Estimates, from a fitted model

Each compound, then its ML-estimated characteristic Debye temperature [K]
H3C10BrCl6O, 179
Ca0.85Sr0.15PtSi3, 356
Nb3Au0.69Pt0.31, 282
Tb2Sb5, 211
Li4RuH6, 549
CGe, 741
MnBi3Ir, 110
Sr2CuSe0.39W0.61O6 (I4/m), 377
Sr8Ga21.1Si24.9, 366
TmFe4O8 (I4/mmm), 507
Ru85Si15, 427
NiS1.8Se0.2, 401
SeF4, 184
Si41Mo8, 690
GeTiRh, 361
Co0.8Fe1.2CrGa, 417